Predictions of a model fitted to DFT (not first-principles results).

[an ML model of a dielectric-dependent hybrid with spin–orbit coupling] β-Al0.75In0.25GaO3/β-AlGaO3 on β-Al0.75Ga1.25O3(010) (remark: this method failed a lab check): electron barrier from the first layer into the second = 0.65 eV
[an ML model of a dielectric-dependent hybrid with spin–orbit coupling] β-Al0.75In0.5Ga0.75O3–β-Ga2O3 heterointerface on β-Al1.5Ga0.5O3(−201) (remark: this method failed a lab check): electron barrier from the first layer into the second = -0.06 eV